Estimated by a model fitted to DFT

crystal  functional  remark  result
Li(110)/WO₃(010)  ML-estimated r²SCAN+rVV10  this method failed a lab check: a work of adhesion's change between two substrates  reversible work per unit area to separate the interface into two free surfaces 2.7 J/m²
P-Ti₃AlC(100) grown on rhombohedral LaCuO₂(011̄2)  ML-estimated r²SCAN+rVV10  this method failed a lab check: work of separation  work per unit area to separate the interface into two free surfaces 2.2 J/m²
hexagonal ScB₂(112̄0) grown on tetragonal Hf₂Si(101)  ML-estimated r²SCAN+rVV10  -  work per unit area to separate the interface into two free surfaces 3.4 J/m²
cubic SnTe(110) grown on chalcopyrite-type ZnSnSb₂(110)  ML-estimated r²SCAN+rVV10  -  work per unit area to separate the interface into two free surfaces 0.7 J/m²
I4/mmm Cs2HgO2(101) on Pnma Sn2S3(001)  ML-estimated r²SCAN+rVV10  -  work per unit area to separate the interface into two free surfaces 0.3 J/m²
hexagonal WN(101̄0) grown on monoclinic MgGeO₃(110)  ML-estimated r²SCAN+rVV10  this method failed a lab check: work of separation  work per unit area to separate the interface into two free surfaces 0.8 J/m²
monoclinic NbAs₂(101̄) grown on hexagonal Tc(101̄0)  ML-estimated r²SCAN+rVV10  -  work per unit area to separate the interface into two free surfaces 3.2 J/m²
β-Co(111) grown on cubic LaPd₃(110)  ML-estimated r²SCAN+rVV10  -  work per unit area to separate the interface into two free surfaces 3.1 J/m²
MgCu2-type NdPt₂(110) grown on cubic AlP(110)  ML-estimated r²SCAN+rVV10  this method failed a lab check: work of separation  work per unit area to separate the interface into two free surfaces 2.3 J/m²
tetragonal MoO₂(100) grown on face-centered cubic Rh(110)  ML-estimated r²SCAN+rVV10  -  work per unit area to separate the interface into two free surfaces 2.2 J/m²
Pnnm NiSb2(010) on R-3m RbTbSe2(10-14)  ML-estimated r²SCAN+rVV10  this method failed a lab check: work of separation  work per unit area to separate the interface into two free surfaces 0.4 J/m²
tetragonal Mo₂N(100) grown on rhombohedral RbPrSe₂(0001)  ML-estimated r²SCAN+rVV10  this method failed a lab check: work of separation  work per unit area to separate the interface into two free surfaces 0.4 J/m²
hexagonal Nb₂AlC(0001) grown on trigonal MgO₂H₂(0001)  ML-estimated r²SCAN+rVV10  this method failed a lab check: work of separation  work per unit area to separate the interface into two free surfaces 0.9 J/m²
orthorhombic Sb₂Se₃(101) grown on tetragonal AgInS₂(110)  ML-estimated r²SCAN+rVV10  -  work per unit area to separate the interface into two free surfaces 0.3 J/m²
cubic CdTe(111)B grown on hexagonal MoS₂(0001)  ML-estimated r²SCAN+rVV10  -  work per unit area to separate the interface into two free surfaces 0.3 J/m²
rhombohedral Al₂O₃(011̄2) grown on TiO₂(101) (I4₁/amd)  ML-estimated r²SCAN+rVV10  -  work per unit area to separate the interface into two free surfaces 1.2 J/m²
W(110)/TaC(110)  ML-estimated r²SCAN+rVV10  this method has passed no lab check, and failed one on pairs that react  reversible work per unit area to separate the interface into two free surfaces 5.4 J/m²
hexagonal YSi₂(112̄0) grown on B2 HoHg(111)  ML-estimated r²SCAN+rVV10  -  work per unit area to separate the interface into two free surfaces 2 J/m²
orthorhombic YSi(001) grown on orthorhombic TcP₃(100)  ML-estimated r²SCAN+rVV10  this method failed a lab check: work of separation  work per unit area to separate the interface into two free surfaces 2 J/m²
hexagonal close-packed Lu(0001) grown on cubic ScAl₃(100)  ML-estimated r²SCAN+rVV10  -  work per unit area to separate the interface into two free surfaces 3.2 J/m²
orthorhombic WP₂(010) grown on hexagonal BaAgSb(101̄2)  ML-estimated r²SCAN+rVV10  this method failed a lab check: work of separation  work per unit area to separate the interface into two free surfaces 1.2 J/m²
body-centered cubic Nb(110) grown on tetragonal Ir₃Si(001)  ML-estimated r²SCAN+rVV10  -  work per unit area to separate the interface into two free surfaces 6 J/m²
cubic NaBr(100) grown on monoclinic Gd₃BiO₃(100)  ML-estimated r²SCAN+rVV10  -  work per unit area to separate the interface into two free surfaces 0.4 J/m²
trigonal MgBe₂N₂(101̄1) grown on B1 CdO(100)  ML-estimated r²SCAN+rVV10  -  work per unit area to separate the interface into two free surfaces 1.1 J/m²